# Properties predicted by machine learning (not simulated directly)

[ML-r²SCAN] tetragonal Sr2Ge6GaP (P42/mmc, No. 131): abs. cross section per particle volume (small sphere in water, 700–1350 nm) = 4.61 μm²/μm³
[ML-r²SCAN] Co2Ir5Cd (Pbam): imaginary part of the interband dielectric function at 5 eV = 6.47
[ML-r²SCAN] Ca3NiSi3 (Imm2): resistivity–mean free path product (ρλ) = 24.1 ×10⁻¹⁶ Ω m²
[ML-r²SCAN+rVV10] Bi2InO4Cl (C2/m): elastic constant C66 = 49.2 GPa
[ML-r²SCAN] hexagonal PtBaOSe (P63mc, No. 186): electron mass m* in the basal (ab) plane = 0.79 m_e
[ML-r²SCAN] monoclinic NaAsO3NH3 (P21/c, No. 14): m_e* along c = 0.50 m_e
[ML-r²SCAN] La2CoSe (P1): abs. cross section per particle volume (small sphere in water, 400–700 nm) = 16.7 μm²/μm³
[ML-r²SCAN] tetragonal Pt5Zn2Sc3La (I4/mmm, No. 139): longitudinal sound velocity = 3.89 km/s
[ML-r²SCAN] tetragonal Rh12Pd2Bi3InMg6 (P4/mmm, No. 123): predicted band gap with SOC = 0.00 eV
[ML-r²SCAN] monoclinic BeNaCsH4 (P21/m, No. 11): E_g (r2SCAN, no SOC) = 4.68 eV
[ML-r²SCAN] triclinic CsZn5Si2Sn2SbAs8 (P-1, No. 2): E_g (r2SCAN, no SOC) = 0.56 eV
[ML-r²SCAN shifted to the HSE06 gap] monoclinic Mo3MnLiO13 (P21/c, No. 14): photon energy at which the direct absorption coefficient reaches 1 μm⁻¹ = 2.53 eV
[ML-r²SCAN] Ca3Pt4Te4 (Pmmm): volume = 24.6 Å³ per atom
[ML-r²SCAN shifted to the HSE06 gap] tetragonal ZnAc2O4 (P42/ncm, No. 138): photon energy at which the direct absorption coefficient reaches 1 μm⁻¹ = 4.52 eV
[ML-GGA-PBEsol] Sr2ErMo2O6 (Aea2): volume = 13.6 Å³ per atom
[ML-r²SCAN] trigonal Pd2YBaAs2 (P-3m1, No. 164): percentage of solar radiation absorbed by an opaque slab = 55.5 %
[ML-r²SCAN+rVV10] orthorhombic MnCaSrSe3 (Cmcm, No. 63): E(VB) − E(VB−1) in the spin channel of the valence-band maximum = 0.004 eV
[ML-r²SCAN, against HSE06's band edges] orthorhombic ordered Sn0.25Ge0.75O2 (Immm, No. 71), tellurium replacing germanium (TeGe): energy separation between the deepest defect level and the nearest band edge = 0.99 eV
[ML-r²SCAN+U] orthorhombic TaSbO5 (Pcca, No. 54): widest phononic band gap = 49 cm-1
[ML-r²SCAN] In7Ga8Ni2Pt6 (P4/mbm): lowest bulk plasmon energy = 13.7 eV
[ML-r²SCAN] cubic Ga16Ru7Y6 (Fm-3m, No. 225): abs. cross section per particle volume (small sphere in water, 400–700 nm) = 17.9 μm²/μm³
[ML-r²SCAN] orthorhombic Zn2AuAgBa (Imm2, No. 44): imaginary part of the interband dielectric function at 1.25 eV = 31.1
[ML-r²SCAN+SOC] Cu2Mg2SeO6 (C2/m): r2SCAN E_g w/ SOC = 1.18 eV
[ML-r²SCAN] Cu2HfV (P63/mmc): imaginary part of the interband dielectric function at 0.75 eV = 43.5